Output of a DFT surrogate for known or invented materials (not calculations).

## Ni₀.₄₆Nb₀.₁Cu₀.₀₅P₀.₃₉ amorphous alloy
ML-DFT-r2SCAN results
remark: a learned potential made the glass
mass density: 6.71 g/cc

## Tl(0001) on HfO2(101) (tetragonal zirconia structure)
ML-r2SCAN+rVV10 with HSE06 band edges results
n-type barrier height: 1.71 eV

## 1L ZrSe₂ supported on Ni(111)
ML-r2SCAN+rVV10 results
W_ad (unrelaxed): 1.33 J/m2

## Y₂Fe₃Al₉ [#63], (010) surface plane
ML-DFT-r2SCAN results
electron work function: 3.76 eV